# Output of a DFT surrogate for materials that may not exist (not calculations)

Formula & Space group & System & Theory & Remark & Result \\
\hline
hexagonal Au$_6$GaGe & P-6m2 & (11-20) facet & ML-r2SCAN+rVV10 & - & surface energy 0.90 J/m² \\
cubic Zr (zirconium) & Im-3m & indium dissolved at low concentration & ML-r²SCAN & - & solution enthalpy referenced to the pure solute element -1.01 eV \\
K3CuF6 & Ia-3 & - & ML-r²SCAN & - & average electron effective mass 18.4 m₀ \\
monoclinic CsCa$_2$Br$_5$ & Cm & at 300 K & ML-r2SCAN+rVV10 & - & isotope-pure lattice thermal conductivity (LTC) 0.50 W/m-K \\
trigonal Mn$_7$NiSnGe$_7$Ru$_7$Pt$_9$ & P3m1 & - & ML-HSE & - & estimated energy gap 0.00 eV \\
YGe on AlGaN2(000-1) & - & - & ML-r²SCAN & - & specific interfacial energy 0.99 J/m² \\
In0.0625Al0.9375As0.6875P0.3125/In0.0625Al0.5625Ga0.375As0.75P0.25 on GaAs(110) & - & - & ML-HSE06 with spin–orbit coupling & this method failed a lab check & valence band lineup (first layer measured from the second layer) -0.23 eV \\
rhombohedral Ca$_4$ScTa$_3$N$_8$ & R-3m & - & ML-r²SCAN & - & bulk elastic modulus 199 GPa \\
monoclinic Ir$_2$H$_{14}$Mn$_2$N$_2$ & P2$_1$/c & - & ML-r2SCAN+rVV10 & - & hole effective mass m$_p$* 4.0 m₀ \\
cubic CuI(100)/tetragonal BaSrTi$_2$O$_6$(110) [perovskite (100)] interface & - & - & ML-r2SCAN+rVV10 & this method failed a lab check & work per unit area to separate the interface into two free surfaces 0.61 J/m² \\
hexagonal NdYCr$_2$N$_6$ & P-6m2 & - & ML-r²SCAN & 4f levels left out & estimated energy gap 0.09 eV \\
orthorhombic Hf$_2$GeO & Pnna & - & ML-r²SCAN & - & ħω_p 3.07 eV \\
monoclinic CdSiAg$_2$Pb$_2$Se$_3$S$_3$ & Pc & Se monovacancy & ML-r2SCAN+rVV10 with HSE06 band edges & further charges may be stable & (0/1-) acceptor level above the valence band 1.64 eV \\
cubic MgAg$_3$In$_3$ & Ia-3d & - & ML-r²SCAN & - & modulus of rigidity (G) 18.1 GPa \\
cubic Ba$_7$NbP$_8$ & Fm-3m & interchange of one Nb atom and one Ba atom, charge: 0 & ML-r²SCAN & - & defect formation energy E$_{form}$ of a closely spaced antisite pair 3.23 eV \\
monoclinic CuInHfS$_3$ & P2$_1$/m & (10-3) facet & ML-r2SCAN+rVV10 & - & surface energy 0.40 J/m² \\